Machine-learning estimates, not calculations

ML-predicted HSE06 predicts that the aluminum–lithium complex (Al_Hf–Li_i) in HfO2 (hafnium(IV) oxide) in Pca2_1 has a binding energy (positive if they attract) (Al_Hf(-1) + Li_i(-1) → Al_Hf–Li_i(-2)) of 0.32 eV.